Machine-learning estimates, not calculations

Ni₃Sn₄(201̄)/bcc W(100) interface by ML-predicted r2SCAN+rVV10 → work of separation 3.95 J/m²
Fe(100)/LaMg₃(110) interface by ML-predicted r2SCAN+rVV10 → work of separation 2.82 J/m²
Cr(100)/Fe₃Al₂Si₄(010) interface by ML-predicted r2SCAN+rVV10 → work of separation 3.39 J/m²
Zr₂InN(0001)/Sn(100) interface by ML-predicted r2SCAN+rVV10 → work of separation 3.43 J/m²
Pd₃S(111)/ScAl₃(100) interface by ML-predicted r2SCAN+rVV10 → work of separation 4.29 J/m²
Si(111)/GaAs(111)A interface by ML-predicted r2SCAN+rVV10 → work of separation 1.79 J/m²
hexagonal Co(101̄0)/Au(110) interface by ML-predicted r2SCAN+rVV10 → work of separation 3.34 J/m²
AuSn(101̄1)/MgCl₂(0001) interface by ML-predicted r2SCAN+rVV10 (remark: this method failed a lab check: work of separation) → work of separation 0.22 J/m²
HfB₁₂(100)/GeAsSe(001) interface by ML-predicted r2SCAN+rVV10 (remark: this method failed a lab check: work of separation) → work of separation 1.12 J/m²
Cmc21 Bi2GeO5(100) on P21/m HfS3(001) by ML-predicted r2SCAN+rVV10 → work of separation 0.26 J/m²
Al3Sc(111) on Ta-ended Ta2AlC(0001) (211 MAX structure) by ML-predicted r2SCAN+rVV10 (remark: this method has passed no lab check, and failed one on pairs that react) → work of separation 3.94 J/m²
Ni₃Ge(110)/RhF₃(011̄2) interface by ML-predicted r2SCAN+rVV10 (remark: this method failed a lab check: work of separation) → work of separation 2.13 J/m²
LaTaO₄(001)/Si(100) interface by ML-predicted r2SCAN+rVV10 → work of separation 1.17 J/m²
Pt3Sn(111) on Pd2Si(0001) (Fe2P structure) by ML-predicted r2SCAN+rVV10 (remark: this method has passed no lab check, and failed one on pairs that react) → work of separation 2.89 J/m²
La(001) on TiSi(210) by ML-predicted r2SCAN+rVV10 (remark: this method has passed no lab check, and failed one on pairs that react) → work of separation 2.14 J/m²
Cu₂O(110)/Ba₂SnO₄(001) interface by ML-predicted r2SCAN+rVV10 → work of separation 1.64 J/m²
TaSi₂(101̄1)/CaMgC₂O₆(101̄4) interface by ML-predicted r2SCAN+rVV10 (remark: this method failed a lab check: work of separation) → work of separation 0.62 J/m²
C2/c LaNbO4(22-1) on P-3m1 AgScSe2(10-10) by ML-predicted r2SCAN+rVV10 → work of separation 1.06 J/m²
Ir₃Si(101)/Zr₂N₂S(0001) interface by ML-predicted r2SCAN+rVV10 (remark: this method failed a lab check: work of separation) → work of separation 2.41 J/m²
NbP(103)/TiO(001) interface by ML-predicted r2SCAN+rVV10 → work of separation 2.45 J/m²
W₂B(001)/CoPt(001) interface by ML-predicted r2SCAN+rVV10 → work of separation 6.43 J/m²
Mn₃Ga(001)/Cu₃Au(111) interface by ML-predicted r2SCAN+rVV10 → work of separation 3.01 J/m²
ZrIr₃(111)/VIr₃(110) interface by ML-predicted r2SCAN+rVV10 → work of separation 4.88 J/m²
VRh₃(100)/Lu(101̄0) interface by ML-predicted r2SCAN+rVV10 → work of separation 4.71 J/m²
P63/mcm Zr5Si3(0001) on P63/mmc WB2(0001) by ML-predicted r2SCAN+rVV10 → work of separation 4.72 J/m²
F-43m SiC(110) on P63mc GaN(0001)B by ML-predicted r2SCAN+rVV10 → work of separation 2.59 J/m²
MgF₂(100)/SrSe(100) interface by ML-predicted r2SCAN+rVV10 → work of separation 0.67 J/m²
Na(110) on MoB₂(101̄4) by ML-predicted r2SCAN+rVV10 (remark: this method has passed no lab check, and failed one on pairs that react) → work of separation 1.59 J/m²
Ir(111) on HfC(001) (rock salt structure) by ML-predicted r2SCAN+rVV10 (remark: this method has passed no lab check, and failed one on pairs that react) → work of separation 3.65 J/m²
CaCd₂Sb₂(0001)/BaSiF₆(112̄0) interface by ML-predicted r2SCAN+rVV10 → work of separation 0.29 J/m²
Nb₂AlC(0001)/SrNbO₃(100) interface by ML-predicted r2SCAN+rVV10 → work of separation 2.61 J/m²
PtSb(101̄0)/CuSbS₂(001) interface by ML-predicted r2SCAN+rVV10 (remark: this method failed a lab check: work of separation) → work of separation 0.43 J/m²